Estimates for ideal, clean interfaces

film of Sr(0001) on hexagonal Co(0001) by ML-estimated r2SCAN+rVV10 => work of separation 2.23 J/m²
Pnma SrNbO3(010) on Pm-3m Ti3InN(100) by ML-estimated r2SCAN+rVV10 => work of separation 4.22 J/m²
film of V<sub>2</sub>C(010) on TaO<sub>2</sub>(100) by ML-estimated r2SCAN+rVV10 => work of separation 3.49 J/m²
Pnma Pt2Ge3(100) on Pnma PtGe(001) by ML-estimated r2SCAN+rVV10 => work of separation 2.33 J/m²
film of CsCl(110) on GdScO<sub>3</sub>(001) by ML-estimated r2SCAN+rVV10 => work of separation 0.72 J/m²
I4/mcm Mo2B(211) on Cmcm Pd3S(001) by ML-estimated r2SCAN+rVV10 => work of separation 3.35 J/m²
film of NdGa<sub>2</sub>(10-11) on Mo<sub>2</sub>GaC(0001) by ML-estimated r2SCAN+rVV10 => work of separation 3.65 J/m²
P42/mnm RuO2(110) on Fm-3m GeTe(110) by ML-estimated r2SCAN+rVV10 (remark: this method failed a lab check: work of separation) => work of separation 1.16 J/m²
film of Cr<sub>3</sub>C<sub>2</sub>(100) on LaCuO<sub>3</sub>(01-12) by ML-estimated r2SCAN+rVV10 => work of separation 6.06 J/m²
film of SrCO<sub>3</sub>(101) on 4H SiC(11-20) by ML-estimated r2SCAN+rVV10 => work of separation 1.14 J/m²
film of LaBi(100) on SiO<sub>2</sub>(100) [P4<sub>1</sub>2<sub>1</sub>2] by ML-estimated r2SCAN+rVV10 (remark: this method failed a lab check: work of separation) => work of separation 1.8 J/m²
film of TiB(001) on NaI(100) by ML-estimated r2SCAN+rVV10 (remark: this method failed a lab check: work of separation) => work of separation 0.82 J/m²
Pm-3m LaPb3(110) on Fm-3m Ac(111) by ML-estimated r2SCAN+rVV10 => work of separation 1.81 J/m²
film of Ir<sub>3</sub>Si(001) on orthorhombic CsPbBr<sub>3</sub>(010) by ML-estimated r2SCAN+rVV10 (remark: this method failed a lab check: work of separation) => work of separation 0.97 J/m²
film of AgScO<sub>2</sub>(01-12) on FeSi(100) by ML-estimated r2SCAN+rVV10 => work of separation 1.94 J/m²
P21/m Ir4Si5(001) on Fm-3m PtIn2(111) by ML-estimated r2SCAN+rVV10 => work of separation 2.01 J/m²
film of Mo<sub>3</sub>Ge(100) on ThS<sub>2</sub>(011) by ML-estimated r2SCAN+rVV10 (remark: this method failed a lab check: work of separation) => work of separation 1.99 J/m²
film of NbIr(100) on BiFeO<sub>3</sub>(11-20) by ML-estimated r2SCAN+rVV10 (remark: this method failed a lab check: work of separation) => work of separation 3.95 J/m²
film of ZrSiSe(001) on LaOCl(001) by ML-estimated r2SCAN+rVV10 (remark: this method failed a lab check: work of separation) => work of separation 0.25 J/m²
film of Gd<sub>2</sub>BiO<sub>2</sub>(001) on FeRh(110) by ML-estimated r2SCAN+rVV10 => work of separation 2.72 J/m²
film of Ta<sub>2</sub>AlC(0001) on NbBO<sub>4</sub>(110) by ML-estimated r2SCAN+rVV10 (remark: this method failed a lab check: work of separation) => work of separation 3.23 J/m²
film of TiB<sub>2</sub>(0001) on Sr<sub>2</sub>NBr(0001) by ML-estimated r2SCAN+rVV10 (remark: this method failed a lab check: work of separation) => work of separation 1.24 J/m²
Hf(0001) bonded to rock salt-structured HfN(110) by ML-estimated r2SCAN+rVV10 (remark: this method has passed no lab check, and failed one on pairs that react) => work of separation 3.76 J/m²
film of AgGaS<sub>2</sub>(110) on GaP(110) by ML-estimated r2SCAN+rVV10 => work of separation 0.86 J/m²
film of Mo(110) on VN(100) by ML-estimated r2SCAN+rVV10 => work of separation 3.08 J/m²
I4/mmm Pt2Si(100) on Fm-3m Au(110) by ML-estimated r2SCAN+rVV10 => work of separation 2.9 J/m²
film of rhombohedral LaAlO<sub>3</sub>(10-14) on ZnGeN<sub>2</sub>(010) by ML-estimated r2SCAN+rVV10 => work of separation 1.69 J/m²
Fm-3m Th(110) on P21/m TaSe3(10-2) by ML-estimated r2SCAN+rVV10 => work of separation 2.42 J/m²
Cd(0001) bonded to TiAl-terminated antiperovskite-structured Ti<sub>3</sub>AlN(001) by ML-estimated r2SCAN+rVV10 (remark: this method has passed no lab check, and failed one on pairs that react) => work of separation 1.72 J/m²
film of Cu(100) on Au(111) by ML-estimated r2SCAN+rVV10 => work of separation 3.04 J/m²
film of RbSmS<sub>2</sub>(0001) on CaSe(100) by ML-estimated r2SCAN+rVV10 => work of separation 0.18 J/m²
film of Ta(110) on tetragonal PbTiO<sub>3</sub>(210) by ML-estimated r2SCAN+rVV10 (remark: this method failed a lab check: work of separation) => work of separation 2.75 J/m²